Within ML-r²SCAN+rVV10, a film of Pd(111) on PtSi(210) (remark: this method failed a lab check) is found to have a work of adhesion (at most twice the metal's surface energy) of 3.55 J/m².
Within ML-r²SCAN+rVV10, Rh(001) on KCl(110) (rock salt structure) (remark: this method failed a lab check) is found to have a work of adhesion (at most twice the metal's surface energy) of 0.68 J/m².
Within ML-r²SCAN+rVV10, RuAl(110) on NbB(111) (CrB structure) (remark: this method failed a lab check) is found to have a work of adhesion (at most twice the metal's surface energy) of 4.51 J/m².
a film of Mg(0001) on corundum-type Al$_2$O$_3$(11−20) was studied in ML-r²SCAN+rVV10 (remark: this method failed a lab check), where its work of adhesion (at most twice the metal's surface energy) equals 0.95 J/m².
a film of Cu(001) on YTaO$_4$(010) was studied in ML-r²SCAN+rVV10 (remark: this method failed a lab check), where its work of adhesion (at most twice the metal's surface energy) equals 0.73 J/m².
a film of Ni(001) on N-terminated Ti$_3$AlN(001) was studied in ML-r²SCAN+rVV10 (remark: this method failed a lab check), where its work of adhesion (at most twice the metal's surface energy) equals 3.98 J/m².
Within ML-r²SCAN+rVV10, a film of Cr(110) on corundum-type Ga$_2$O$_3$(0001) (remark: this method failed a lab check) is found to have a work of adhesion (at most twice the metal's surface energy) of 1.79 J/m².
Within ML-r²SCAN+rVV10, a film of TiN(001) on ZnAl$_2$O$_4$(001) (remark: this method failed a lab check) is found to have a work of adhesion (at most twice the metal's surface energy) of 1.41 J/m².
a film of V(110) on B-terminated TaB$_2$(0001) was studied in ML-r²SCAN+rVV10 (remark: this method failed a lab check), where its work of adhesion (at most twice the metal's surface energy) equals 5.5 J/m².
Within ML-r²SCAN+rVV10, a film of W(110) on Si$_2$N$_2$O(110) (remark: this method failed a lab check) is found to have a work of adhesion (at most twice the metal's surface energy) of 2.43 J/m².
a film of CuAu(101) on ZnAl$_2$O$_4$(001) was studied in ML-r²SCAN+rVV10 (remark: this method failed a lab check), where its work of adhesion (at most twice the metal's surface energy) equals 0.83 J/m².
a film of CuAu(101) on MgF$_2$(100) was studied in ML-r²SCAN+rVV10 (remark: this method failed a lab check), where its work of adhesion (at most twice the metal's surface energy) equals 0.344 J/m².
Within ML-r²SCAN+rVV10, a film of Ag(111) on Mo-terminated Mo$_3$Si(110) (remark: this method failed a lab check) is found to have a work of adhesion (at most twice the metal's surface energy) of 2.50 J/m².
Within ML-r²SCAN+rVV10, a film of Sn(100) on TaN-terminated Ta$_2$N(−12−11) (remark: this method failed a lab check) is found to have a work of adhesion (at most twice the metal's surface energy) of 1.17 J/m².
a film of Bi(0001) on WSi$_2$(001) was studied in ML-r²SCAN+rVV10 (remark: this method failed a lab check), where its work of adhesion (at most twice the metal's surface energy) equals 0.61 J/m².
Within ML-r²SCAN+rVV10, a film of Cu(001) on MgAl$_2$O$_4$(001) (remark: this method failed a lab check) is found to have a work of adhesion (at most twice the metal's surface energy) of 0.79 J/m².
Pb(001) on MgF2(110) (rutile structure) was studied in ML-r²SCAN+rVV10 (remark: this method failed a lab check), where its work of adhesion (at most twice the metal's surface energy) equals 0.315 J/m².
a film of Ni(111) on Ta-terminated Ta$_2$N(0001) was studied in ML-r²SCAN+rVV10 (remark: this method failed a lab check), where its work of adhesion (at most twice the metal's surface energy) equals 4.84 J/m².
Within ML-r²SCAN+rVV10, Tl(0001) on YB-ended YB2(11−21) (aluminium diboride structure) (remark: this method failed a lab check) is found to have a work of adhesion (at most twice the metal's surface energy) of 0.91 J/m².
Within ML-r²SCAN+rVV10, a film of Os(0001) on MgO(110) (remark: this method failed a lab check) is found to have a work of adhesion (at most twice the metal's surface energy) of 2.14 J/m².
Within ML-r²SCAN+rVV10, a film of Tl(0001) on B-terminated ReB$_2$(0001) (remark: this method failed a lab check) is found to have a work of adhesion (at most twice the metal's surface energy) of 0.90 J/m².
a film of Pt(001) on VC(001) was studied in ML-r²SCAN+rVV10 (remark: this method failed a lab check), where its work of adhesion (at most twice the metal's surface energy) equals 3.30 J/m².
Within ML-r²SCAN+rVV10, a film of Pt(111) on N-terminated Ta$_2$N(11−21) (remark: this method failed a lab check) is found to have a work of adhesion (at most twice the metal's surface energy) of 3.35 J/m².
TiN(001) on NaTaO3(001) (orthorhombic perovskite structure) was studied in ML-r²SCAN+rVV10 (remark: this method failed a lab check), where its work of adhesion (at most twice the metal's surface energy) equals 1.21 J/m².
a film of Cd(0001) on β-silicon nitride-type Si$_3$N$_4$(10−10) was studied in ML-r²SCAN+rVV10 (remark: this method failed a lab check), where its work of adhesion (at most twice the metal's surface energy) equals 0.94 J/m².
Within ML-r²SCAN+rVV10, a film of Li(110) on Ca-terminated CaSnO$_3$(010) (remark: this method failed a lab check) is found to have a work of adhesion (at most twice the metal's surface energy) of 1.04 J/m².
a film of Cu$_3$Au(111) on baddeleyite-type HfO$_2$(−111) was studied in ML-r²SCAN+rVV10 (remark: this method failed a lab check), where its work of adhesion (at most twice the metal's surface energy) equals 0.94 J/m².
a film of Pd(111) on HfSi$_2$(101) was studied in ML-r²SCAN+rVV10 (remark: this method failed a lab check), where its work of adhesion (at most twice the metal's surface energy) equals 3.75 J/m².
Within ML-r²SCAN+rVV10, a film of Mo(110) on TiSi(001) (remark: this method failed a lab check) is found to have a work of adhesion (at most twice the metal's surface energy) of 4.13 J/m².
a film of Ag(001) on NaTaO$_3$(001) was studied in ML-r²SCAN+rVV10 (remark: this method failed a lab check), where its work of adhesion (at most twice the metal's surface energy) equals 0.61 J/m².
Within ML-r²SCAN+rVV10, a film of CuPd(110) on rutile-type GeO$_2$(101) (remark: this method failed a lab check) is found to have a work of adhesion (at most twice the metal's surface energy) of 1.51 J/m².
Within ML-r²SCAN+rVV10, a film of Nb(110) on C54-type TiSi$_2$(010) (remark: this method failed a lab check) is found to have a work of adhesion (at most twice the metal's surface energy) of 4.20 J/m².